Surrogate-model predictions

When Y on Zr's site next to a vacancy of Hf in HfZrO4 (Pc) (an ordered alloy) is calculated with ML-predicted DFT-HSE06 (remark: shallow levels aren't counted), the E_c − ε(3-/5-) is 3.41 eV.
When the complex formed by the Li interstitial and substitutional S in cubic C (Fd-3m, no. 227) is calculated with ML-estimated DFT-HSE06 (remark: shallow levels aren't counted), the E_c − ε(+/0) is 1.71 eV.
We ran ML-predicted DFT-HSE06 on the complex formed by a Ga monovacancy and a C-for-O substitution in beta-Ga2O3 (C2/m, no. 12) (remark: shallow levels aren't counted) and found that its E_c − ε(3+/+) is 1.67 eV.